Estimates, from a fitted model

For each compound: ML-estimated zero-frequency dielectric constant; ML-estimated band-gap energy [electron-volts]; ML-estimated ε_∞
P4322 NbZnHO4 15 3.7 4.1
Bi₂W₂O₇ 41 1.9 6.4
Ca₂MnIrO₆ 18 0.36 8
Pm3̄m CeVN₃ 41 0.9 14
K₃Tb₆ClS₁₀ 12 2.7 4.8
lanthanum orthoantimonate 15 4.0 3.8
CaV2SiSe8 12 1.2 7.4
CsTi0.3W1.7O6 25 3.3 4.2
BaAs₂O₆ 10 5.0 3.1
Sr2SmNbO6 30 3.9 4.3
O₀.₄Te₀.₆ 31 1.6 10
Ir₅IO₇ 11 1.4 8
Al₀.₈₇In₀.₁₃N 10 4.7 4.4
Li₁₆Ta₂SeN₈ 12 3.1 4.7
K₂Cd₂TeCl₁₀ 8 3.6 3.1
CuV₂CoO₇ 10 2.0 4.5
Sm₂CuS₄ 17 1.8 7.7
BaYCN₃ 15 3.3 4.5
SmSnVO₆ 16 2.9 4.2
CaHo₂Sc₂O₇ 24 5.6 4.1
LiGdTe₄ 18 0.66 12
Mg₉BeGeSb₆P₂ 18 0.9 10
HoSnTaO₆ 19 4.3 4.2
C₄H₈SrO₇ 4.8 5.6 2.4